Si₂BAs (No. 122), H at an interstitial site
functional: an ML model of the study of a defect (r2SCAN, against HSE06's band edges)
remark: further charges may be stable
defect's formation energy in mid-gap, under the growth that favours it: 1.72 eV

Y5C3N (P63mc), interstitial H, in the growth that favours it most
functional: ML-r2SCAN with HSE06 band edges
remark: further charges may be stable
formation energy with Fermi level in mid gap: -0.13 eV

GaZn₂AgS₄ (No. 31), S vacancy, at the allowed chemical potentials that minimize its formation energy
functional: ML-r2SCAN with HSE06 band edges
remark: further charges may be stable
formation energy with Fermi level in mid gap: 2.17 eV

GaAlO3 (Pna21), Co on Ga's site, in the growth that favours it most
functional: ML-r2SCAN with HSE06 band edges
remark: further charges may be stable
formation energy with Fermi level in mid gap: 0.45 eV

ordered Mg₀.₅Cd₀.₅GeAs₂ (No. 82), H at an interstitial site
functional: an ML model of the study of a defect (r2SCAN+rVV10, against HSE06's band edges)
remark: further charges may be stable
defect's formation energy in mid-gap, under the growth that favours it: 1.49 eV

Al₂NaAgSe₄ (No. 121), Na antisite on the Ag site, at the allowed chemical potentials that minimize its formation energy
functional: ML-r2SCAN+rVV10 with HSE06 band edges
remark: further charges may be stable
formation energy with Fermi level in mid gap: 0.36 eV

In₄HgP₄S (No. 160), N substituting for S, at the allowed chemical potentials that minimize its formation energy
functional: ML-r2SCAN+rVV10 with HSE06 band edges
remark: further charges may be stable
formation energy with Fermi level in mid gap: 3.24 eV

Sr₃CoC₃N₃ (No. 176), Ne at an interstitial site, at the allowed chemical potentials that minimize its formation energy
functional: ML-r2SCAN with HSE06 band edges
remark: further charges may be stable
formation energy with Fermi level in mid gap: 1.22 eV

AlGa₂P₃ (No. 119), Ga antisite on the Al site, at the allowed chemical potentials that minimize its formation energy
functional: ML-r2SCAN+rVV10 with HSE06 band edges
remark: further charges may be stable
formation energy with Fermi level in mid gap: -0.03 eV

ordered ZnSe₀.₈₇₅S₀.₁₂₅ (No. 216), Fe substituting for Zn, at the allowed chemical potentials that minimize its formation energy
functional: ML-r2SCAN with HSE06 band edges
remark: further charges may be stable
formation energy with Fermi level in mid gap: 0.28 eV

skutterudite IrAs₃, Se substituting for As, at the allowed chemical potentials that minimize its formation energy
functional: ML-r2SCAN with HSE06 band edges
remark: further charges may be stable
formation energy with Fermi level in mid gap: 0.76 eV

HfZr3O8 (P1), interstitial S
functional: an ML model of the study of a defect (r2SCAN, against HSE06's band edges, with one trapped carrier's self-interaction removed)
remark: further charges may be stable
defect's formation energy in mid-gap, under the growth that favours it: 4.93 eV